Surrogate-model predictions (not calculations)

Q: What does ML-r2SCAN + spin-orbit coupling give for C19Li11PaO2 [Pc]?
A: The valence spin splitting is 0.09 meV.